Estimates, from a fitted model

# ML-estimated band gap [eV]; ML-estimated thermal conductivity λ [W/(m K)]; ML-estimated Debye temperature [K]
SrMg1.63Zn0.37N2: 2.5 3.23 500
Na$_2$AlH$_4$S$_4$Br: 4.5 1.01 240
Ti0.023Cr2.002S2.25Se0.75: 0.9 2.83 350
CLa$_2$N$_6$Si$_4$: 3.7 6.7 620
MgGeAs$_2$ (magnesium germanium diarsenide): 1.5 8.4 300
Cu1.97Zn0.98Sn0.009Ge0.081Si0.93Se4: 2.0 1.93 270
K2Pt3S4: 1.9 2.76 140
Pr$_2$B$_{1.88}$In$_{0.12}$MoO$_9$: 3.3 1.98 410
cadmium beryllium telluride Cd$_{0.96}$Be$_{0.04}$Te: 1.6 2.80 160
CdBiBr$_{0.9}$Cl$_{0.1}$O$_2$: 2.8 1.01 200
sodium strontium osmium oxide NaSr$_2$OsO$_6$: 0.61 1.91 350
NdSeBrO$_3$: 4.4 1.42 250
In$_2$MgTe$_{3.1}$Se$_{0.9}$: 1.7 1.21 170
Cu$_{1.7656}$Ag$_{0.4414}$Cd$_{1.045}$Sn$_{1.002}$S$_4$: 1.4 1.90 250
CsZn4Nd5O12: 4.0 1.94 390
Zn$_3$P$_{1.3}$Sb$_{0.7}$: 0.74 2.44 270
RbLa0.95Nd0.05S2: 3.8 1.85 250
SiBe$_2$Zn$_5$P$_6$: 1.8 5.5 450
ZnSb1.9As0.1O4: 3.1 1.57 250
CaNi2(AsO4)2: 3.8 3.04 450
Ba5Bi3: 0.16 0.88 140
Ba$_3$Sn$_{0.4}$Ge$_{0.6}$Sb$_2$Se$_8$: 1.1 0.438 180
Cu0.294Ag0.126In2Se3: 1.1 1.84 190
rubidium chromium titanium bromide Rb$_3$Cr$_{0.1}$Ti$_{1.9}$Br$_9$: 1.6 0.52 140